## amorphous SiO2/HfO2 with an oxide layer of 50% Hg and 50% Lu
ML-DFT (r2SCAN) results
remark: a learned potential made the glass; this method failed a lab check; the HfO2 is largely crystalline
change in threshold voltage: -0.60 V

## a-SiO2/cerium oxide/a-HfO2 heterostructure with an interlayer cation sheet density of 3.6×10¹⁴ cm⁻²
ML-DFT (r2SCAN) results
remark: a learned potential made the glass; this method failed a lab check; the HfO2 is largely crystalline
change in threshold voltage: -0.49 V

## amorphous SiO2/HfO2 with an oxide layer of 75% Ba and 25% Sr
ML-DFT (r2SCAN) results
remark: a learned potential made the glass; this method failed a lab check; the HfO2 is largely crystalline
change in threshold voltage: -1.33 V

## a-SiO2/(Tc,Sn)Ox/a-HfO2 (interlayer with Tc:Sn = 50:50 and 3.6×10¹⁴ cations cm⁻²)
ML-DFT (r2SCAN) results
remark: a learned potential made the glass; this method failed a lab check; the HfO2 is largely crystalline
change in threshold voltage: -0.10 V

## a-SiO2/(Ca,Lu)Ox/a-HfO2 (interlayer with Ca:Lu = 50:50 and 10.9×10¹⁴ cations cm⁻²)
ML-DFT (r2SCAN) results
remark: a learned potential made the glass; this method failed a lab check; the HfO2 is largely crystalline
change in threshold voltage: -0.59 V

## amorphous SiO2/HfO2 stack with an oxide layer whose cations are 75% barium and 25% boron
ML-DFT (r2SCAN) results
remark: a learned potential made the glass; this method failed a lab check; the HfO2 is largely crystalline
change in threshold voltage: -1.22 V

## amorphous SiO2/HfO2 stack with an oxide layer whose cations are 75% lithium and 25% gallium
ML-DFT (r2SCAN) results
remark: a learned potential made the glass; this method failed a lab check; the HfO2 is largely crystalline
change in threshold voltage: -0.70 V

## amorphous SiO2/HfO2 stack with an oxide layer whose cations are 75% holmium and 25% tin
ML-DFT (r2SCAN) results
remark: a learned potential made the glass; this method failed a lab check; the HfO2 is largely crystalline
change in threshold voltage: -0.28 V

## amorphous SiO2/HfO2 stack with an oxide layer whose cations are 75% aluminum and 25% molybdenum
ML-DFT (r2SCAN) results
remark: a learned potential made the glass; this method failed a lab check; the HfO2 is largely crystalline
change in threshold voltage: 0.13 V

## amorphous SiO2/HfO2 stack with an oxide layer whose cations are 75% lithium and 25% bismuth
ML-DFT (r2SCAN) results
remark: a learned potential made the glass; this method failed a lab check; the HfO2 is largely crystalline
change in threshold voltage: -1.01 V

## amorphous SiO2/HfO2 stack with an oxide layer whose cations are 50% silver and 50% radium
ML-DFT (r2SCAN) results
remark: a learned potential made the glass; this method failed a lab check; the HfO2 is largely crystalline
change in threshold voltage: -1.21 V

## amorphous SiO2/HfO2 stack with an oxide layer whose cations are 50% silver and 50% gallium
ML-DFT (r2SCAN) results
remark: a learned potential made the glass; this method failed a lab check; the HfO2 is largely crystalline
change in threshold voltage: -0.62 V

## amorphous SiO2/HfO2 stack with an oxide layer whose cations are 75% zirconium and 25% rubidium
ML-DFT (r2SCAN) results
remark: a learned potential made the glass; this method failed a lab check; the HfO2 is largely crystalline
change in threshold voltage: -0.67 V

## amorphous SiO2/HfO2 stack with an oxide layer whose cations are 75% molybdenum and 25% thorium
ML-DFT (r2SCAN) results
remark: a learned potential made the glass; this method failed a lab check; the HfO2 is largely crystalline
change in threshold voltage: -0.26 V

## amorphous SiO2/HfO2 stack with an oxide layer whose cations are 50% barium and 50% strontium
ML-DFT (r2SCAN) results
remark: a learned potential made the glass; this method failed a lab check; the HfO2 is largely crystalline
change in threshold voltage: -1.29 V

## amorphous SiO2/HfO2 stack with an oxide layer whose cations are 75% niobium and 25% vanadium
ML-DFT (r2SCAN) results
remark: a learned potential made the glass; this method failed a lab check; the HfO2 is largely crystalline
change in threshold voltage: -0.28 V

## amorphous SiO2/HfO2 stack with an oxide layer whose cations are 50% tin and 50% terbium
ML-DFT (r2SCAN) results
remark: a learned potential made the glass; this method failed a lab check; the HfO2 is largely crystalline
change in threshold voltage: -0.21 V

## amorphous SiO2/HfO2 stack with an oxide layer whose cations are 75% zirconium and 25% magnesium
ML-DFT (r2SCAN) results
remark: a learned potential made the glass; this method failed a lab check; the HfO2 is largely crystalline
change in threshold voltage: -0.14 V

## amorphous SiO2/HfO2 with an oxide layer of 75% Cs and 25% In
ML-DFT (r2SCAN) results
remark: a learned potential made the glass; this method failed a lab check; the HfO2 is largely crystalline
change in threshold voltage: -1.82 V

## amorphous SiO2/HfO2 stack with an oxide layer whose cations are 50% neodymium and 50% lithium
ML-DFT (r2SCAN) results
remark: a learned potential made the glass; this method failed a lab check; the HfO2 is largely crystalline
change in threshold voltage: -0.75 V

## amorphous SiO2/HfO2 stack with an oxide layer whose cations are 50% niobium and 50% gallium
ML-DFT (r2SCAN) results
remark: a learned potential made the glass; this method failed a lab check; the HfO2 is largely crystalline
change in threshold voltage: 0.00 V

## amorphous SiO2/HfO2 stack with an oxide layer whose cations are 50% lead and 50% strontium
ML-DFT (r2SCAN) results
remark: a learned potential made the glass; this method failed a lab check; the HfO2 is largely crystalline
change in threshold voltage: -1.10 V

## amorphous SiO2/HfO2 stack with an oxide layer whose cations are 75% niobium and 25% lutetium
ML-DFT (r2SCAN) results
remark: a learned potential made the glass; this method failed a lab check; the HfO2 is largely crystalline
change in threshold voltage: -0.10 V

## amorphous SiO2/HfO2 stack with an oxide layer whose cations are 75% gallium and 25% yttrium
ML-DFT (r2SCAN) results
remark: a learned potential made the glass; this method failed a lab check; the HfO2 is largely crystalline
change in threshold voltage: -0.03 V

## a-SiO2/(Al,Ti)Ox/a-HfO2 (interlayer with Al:Ti = 50:50 and 10.9×10¹⁴ cations cm⁻²)
ML-DFT (r2SCAN) results
remark: a learned potential made the glass; this method failed a lab check; the HfO2 is largely crystalline
change in threshold voltage: 0.08 V

## amorphous SiO2/HfO2 with an oxide layer of 75% Po and 25% Nb
ML-DFT (r2SCAN) results
remark: a learned potential made the glass; this method failed a lab check; the HfO2 is largely crystalline
change in threshold voltage: -0.86 V

## amorphous SiO2/HfO2 stack with an oxide layer whose cations are 75% lithium and 25% scandium
ML-DFT (r2SCAN) results
remark: a learned potential made the glass; this method failed a lab check; the HfO2 is largely crystalline
change in threshold voltage: -0.72 V

## amorphous SiO2/HfO2 stack with an oxide layer whose cations are 50% tellurium and 50% vanadium
ML-DFT (r2SCAN) results
remark: a learned potential made the glass; this method failed a lab check; the HfO2 is largely crystalline
change in threshold voltage: -0.66 V

## amorphous SiO2/HfO2 stack with an oxide layer whose cations are 75% magnesium and 25% molybdenum
ML-DFT (r2SCAN) results
remark: a learned potential made the glass; this method failed a lab check; the HfO2 is largely crystalline
change in threshold voltage: -0.28 V

## amorphous SiO2/HfO2 with an oxide layer of 50% Pm and 50% Zr, at 3.6×10¹⁴ cations/cm²
ML-DFT (r2SCAN) results
remark: a learned potential made the glass; this method failed a lab check; the HfO2 is largely crystalline
change in threshold voltage: -0.33 V

## amorphous SiO2/HfO2 with an oxide layer of 50% In and 50% Yb
ML-DFT (r2SCAN) results
remark: a learned potential made the glass; this method failed a lab check; the HfO2 is largely crystalline
change in threshold voltage: -0.17 V

## amorphous SiO2/HfO2 with an oxide layer of W, at 3.6×10¹⁴ cations/cm²
ML-DFT (r2SCAN) results
remark: a learned potential made the glass; this method failed a lab check; the HfO2 is largely crystalline
change in threshold voltage: -0.22 V